Surrogate-model predictions

surrogate r2SCAN+rVV10 gives the HfC (100) [Fm3̄m]/Cu₃Au (100) [Pm3̄m] interface a work of separation per unit area of 2.7 J m⁻².
surrogate r2SCAN+rVV10 gives the monoclinic tungsten trioxide-type WO₃ (010)/Na (110) interface (remark: this method failed a lab check: a work of adhesion's change between two substrates) an interface separation energy of 1.69 J m⁻².
surrogate r2SCAN+rVV10 predicts that the YPt₃ (100) [Pm3̄m]/As₂Te₃ (100) [C2/m] interface (remark: this method failed a lab check: work of separation) has a work of separation per unit area of 2.25 J m⁻².
surrogate r2SCAN+rVV10 predicts that Pm-3m SrHg(110) on Pm-3m BaZrO3(100) (remark: this method failed a lab check: work of separation) has a work of separation per unit area of 1.47 J m⁻².
surrogate r2SCAN+rVV10 gives the zircon-type ScPO₄ (100)/Ir (001) interface (remark: this method failed a lab check: a work of adhesion's change between two substrates) an interface separation energy of 0.94 J m⁻².
surrogate r2SCAN+rVV10 predicts that the Ti (0001) [P6₃/mmc]/ZnTiO₃ (101̄4) [R3̄] interface (remark: this method failed a lab check: work of separation) has a work of separation per unit area of 3.47 J m⁻².
surrogate r2SCAN+rVV10 gives Pmmn RuB2(100) on P63/mmc Mg(0001) a work of separation per unit area of 2.38 J m⁻².
surrogate r2SCAN+rVV10 gives the PdTe (101̄0) [P6₃/mmc]/Ba₂SnO₄ (001) [I4/mmm] interface (remark: this method failed a lab check: work of separation) a work of separation per unit area of 0.52 J m⁻².
surrogate r2SCAN+rVV10 predicts that the HfGeTe₄ (010) [Cmc2₁]/Si₃Ge (112) [P4̄m2] [diamond structure (110)] interface has a work of separation per unit area of 0.77 J m⁻².
surrogate r2SCAN+rVV10 predicts that the Cu₃Au (110) [Pm3̄m]/Al₆Ge₅ (101̄1) [R3̄c] interface (remark: this method failed a lab check: work of separation) has a work of separation per unit area of 2.38 J m⁻².
surrogate r2SCAN+rVV10 gives the NdMg₂ (111) [Fd3̄m]/CrCl₃ (0001) [R3̄] interface (remark: this method failed a lab check: work of separation) a work of separation per unit area of 1.06 J m⁻².
surrogate r2SCAN+rVV10 predicts that the AgCu₂PS₄ (010) [Pmn2₁]/RbLaO₂ (0001) [R3̄m] interface has a work of separation per unit area of 0.32 J m⁻².
surrogate r2SCAN+rVV10 predicts that the ZrRu (100) [Pm3̄m]/Co (0001) [P6₃/mmc] interface has a work of separation per unit area of 4.33 J m⁻².
surrogate r2SCAN+rVV10 gives the MoSi₂ (110) [I4/mmm]/NiSi₂ (110) [Fm3̄m] interface a work of separation per unit area of 2.68 J m⁻².
surrogate r2SCAN+rVV10 gives Pm-3n V3Sb(100) on Pbam Ti9Se2(010) a work of separation per unit area of 2.91 J m⁻².
surrogate r2SCAN+rVV10 gives the CaMnO₃ (010) [Pnma]/BiVO₄ (010) [C2/c] interface a work of separation per unit area of 1.76 J m⁻².
surrogate r2SCAN+rVV10 predicts that Im-3m Nb(110) on Cc Cu2GeSe3(010) (remark: this method failed a lab check: work of separation) has a work of separation per unit area of 2.96 J m⁻².
surrogate r2SCAN+rVV10 gives the FePt (001) [P4/mmm]/Zr₅Te₆ (101̄1) [P3̄m1] interface a work of separation per unit area of 2.24 J m⁻².
surrogate r2SCAN+rVV10 gives the Si-terminated A15-type Mo₃Si (110)/Co (0001) interface (remark: this method has passed no lab check, and failed one on pairs that react) an interface separation energy of 3.93 J m⁻².
surrogate r2SCAN+rVV10 predicts that the Cs₂SnCl₆ (111) [Fm3̄m]/Bi₂Te₃ (0001) [R3̄m] interface has a work of separation per unit area of 0.21 J m⁻².
surrogate r2SCAN+rVV10 predicts that the ScPt₃ (100) [Pm3̄m]/CaCN₂ (011̄2) [R3̄m] interface (remark: this method failed a lab check: work of separation) has a work of separation per unit area of 1.05 J m⁻².
surrogate r2SCAN+rVV10 gives Pm-3m LaZn(110) on I4/m Nb5Te4(110) a work of separation per unit area of 1.35 J m⁻².
surrogate r2SCAN+rVV10 gives the Co₂Si (001) [Pnma]/V₃Sn (100) [Pm3̄n] interface a work of separation per unit area of 4.49 J m⁻².
surrogate r2SCAN+rVV10 gives the CoSn (101̄0) [P6/mmm]/Ta₂C (0001) [P3̄m1] interface a work of separation per unit area of 4.53 J m⁻².
surrogate r2SCAN+rVV10 predicts that the Ir (110) [Fm3̄m]/HfSi₂ (021) [Cmcm] interface has a work of separation per unit area of 5.15 J m⁻².
surrogate r2SCAN+rVV10 gives the calcite-type MgCO₃ (101̄4)/Al (111) interface (remark: this method failed a lab check: a work of adhesion's change between two substrates) an interface separation energy of 0.37 J m⁻².
surrogate r2SCAN+rVV10 predicts that Fd-3m ZrMo2(110) on Fm-3m KF(100) (remark: this method failed a lab check: work of separation) has a work of separation per unit area of 0.68 J m⁻².
surrogate r2SCAN+rVV10 predicts that the rutile-type IrO₂ (100)/Pd (111) interface (remark: this method has passed no lab check, and failed one on pairs that react) has an interface separation energy of 2.36 J m⁻².
surrogate r2SCAN+rVV10 gives Zr(0001) on MgTiO3(10−14) (ilmenite structure) (remark: this method failed a lab check: a work of adhesion's change between two substrates) an interface separation energy of 2.06 J m⁻².
surrogate r2SCAN+rVV10 predicts that the FeB-type TiB (210)/Al₃Sc (111) interface (remark: this method has passed no lab check, and failed one on pairs that react) has an interface separation energy of 3.42 J m⁻².
surrogate r2SCAN+rVV10 gives the SrZrO₃ (100) [Pm3̄m]/Ba₂ZnN₂ (001) [I4/mmm] interface a work of separation per unit area of 2.81 J m⁻².
surrogate r2SCAN+rVV10 gives the ThTe (110) [Pm3̄m]/TiGa₃ (001) [I4/mmm] interface a work of separation per unit area of 2.28 J m⁻².